Machine-learning estimates, not calculations

film of NbP (001) on Ca2SnO4 (101)
functional: estimated r²SCAN+rVV10
remark: this method failed a lab check: work of separation
work of separation: 2.14 J m⁻²

film of YPo (100) on Y2BiO2 (101)
functional: estimated r²SCAN+rVV10
work of separation: 0.67 J m⁻²

film of PtSe2 (0001) on NbSb2 (10-1)
functional: estimated r²SCAN+rVV10
work of separation: 0.42 J m⁻²

P-3m1 HfTe2(0001) on I4/mmm Pt2Si(112)
functional: estimated r²SCAN+rVV10
work of separation: 0.74 J m⁻²

film of Sb2S3 (100) on LaGaO3 (100)
functional: estimated r²SCAN+rVV10
work of separation: 0.46 J m⁻²

film of FeRh (100) on MgAg (100)
functional: estimated r²SCAN+rVV10
work of separation: 2.98 J m⁻²

Os(0001) on GaN(10−10) (wurtzite structure)
functional: estimated r²SCAN+rVV10
remark: this method failed its lab check
work of separation: 2.35 J m⁻²

P-3m1 Ta2C(01-11) on I4/mmm Ba2ZrO4(110)
functional: estimated r²SCAN+rVV10
remark: this method failed a lab check: work of separation
work of separation: 1.69 J m⁻²

film of Mg2Sn (110) on Rb2S (110)
functional: estimated r²SCAN+rVV10
work of separation: 0.56 J m⁻²

film of WB2 (0001) on cubic C (110)
functional: estimated r²SCAN+rVV10
remark: this method failed a lab check: work of separation
work of separation: 6.19 J m⁻²

C2/m BaBiO3(10-1) on F-43m TiPtSn(110)
functional: estimated r²SCAN+rVV10
work of separation: 3.08 J m⁻²

AgMg (110) bonded to LaB6 (111)
functional: estimated r²SCAN+rVV10
remark: this method has passed no lab check, and failed one on pairs that react
work of separation: 1.54 J m⁻²

film of Li (111) on LiCl (100)
functional: estimated r²SCAN+rVV10
remark: this method failed a lab check: work of separation
work of separation: 0.32 J m⁻²

film of TiRu (100) on TaMoN (001)
functional: estimated r²SCAN+rVV10
work of separation: 4.2 J m⁻²

R-3c FeBO3(10-14) on Fm-3m Rb2S(111)
functional: estimated r²SCAN+rVV10
work of separation: 0.58 J m⁻²

film of Ti2AlN (0001) on BaNb4O6 (001)
functional: estimated r²SCAN+rVV10
work of separation: 2.55 J m⁻²